Crystal	Space group	Method	C12 [GPa]
hexagonal YPdP	P63/mmc	ML-r²SCAN	124
orthorhombic Bi3InO7	C2221	ML-r2SCAN+U	87
orthorhombic RbMnH3	Pmc21	ML-r2SCAN+U+rVV10	14
monoclinic Mg8Co3C8	C2/m	ML-r²SCAN	55
tetragonal LaPd4ThS8	I-4	ML-r2SCAN+rVV10	78
tetragonal CaY2Cu	P4/mmm	ML-r²SCAN	21
CoMgIn	I4/mmm	ML-r²SCAN	39
monoclinic MnVTe6	C2/m	ML-r2SCAN+rVV10	18
tetragonal TbAl2In2	I4/mmm	ML-r²SCAN	60
BaLa9In3	C2/m	ML-r²SCAN	21
triclinic C9H11NO6S	P-1	ML-r²SCAN	11
AgCuP2S4	I-4	ML-r²SCAN	45